crystal  space group  case  functional  remark  result
Ag-Ge-Si glass (32 at.% Ge and 29 at.% Si, balance Ag)  -  -  ML-r2SCAN with HSE06's shift  a learned potential made the glass; this method failed a lab check  estimated Tauc gap 0.79 eV
tetragonal TbHf$_{2}$GaCu$_{8}$ intermetallic  I4/m  -  ML-r2SCAN meta-GGA  -  formation energy -0.20 eV/atom
tetragonal Sc$_{5}$Zn$_{12}$Ga$_{5}$Pt$_{8}$ intermetallic  P4/mmm  (111) surface  an ML model of the study of adsorption in HSE06+D4 (starting from r2SCAN's structures)  -  adsorption energy E$_{ads}$ of CO calculated using HSE06 with the D4 dispersion correction -1.50 eV
Fm-3m ThO2(110) on C2/c BiO2(100)  -  -  ML-r2SCAN+rVV10  this method failed a lab check  work of separation W$_{sep}$ 1.12 J/m^2
SiZrON glass (35.1 at.% Si, 4.8 at.% Zr, 20.4 at.% O and 39.6 at.% N)  -  -  ML-r2SCAN+rVV10  a learned potential made the glass  energy of formation from the elements -1.71 eV/atom
CoAuTe<sub>2</sub>  R-3m, no. 166  Te–Au antisite pair, charge: 0  ML-r2SCAN meta-GGA  -  close anti-site pair energy 2.36 eV
monoclinic dicalcium germanate (Ca$_{2}$GeO$_{4}$)  P2$_{1}$/c  $\mathrm{P_{Ge}}$ defect  ML-r2SCAN with HSE06 band edges  further charges may be stable  donor level (+1/0) above E$_{v}$ 4.83 eV
trigonal Mg$_{3}$O$_{2}$Se (01-12)  P-3m1  -  ML-r2SCAN+rVV10  -  surface formation energy 0.78 J/m^2
HfSe$_{2}$ monolayer/RhTe$_{2}$  -  -  ML-r2SCAN+rVV10  -  unrelaxed work of adhesion 0.28 J/m^2
tetragonal Hf$_{4}$La$_{2}$Ni$_{2}$Pt$_{3}$ScSi$_{10}$  I4/m  -  ML-r2SCAN meta-GGA  -  plasma energy 2.43 eV
trigonal Ac$_{2}$GeSe$_{2}$Sr  P-3m1  -  ML-r2SCAN+rVV10  -  K$_{0}$ 54 GPa
rhombohedral ruthenium osmium silicide (Ru$_{3}$OsSi$_{4}$)  R-3m  (11-20) surface  ML-r2SCAN meta-GGA  -  work function Φ 4.95 eV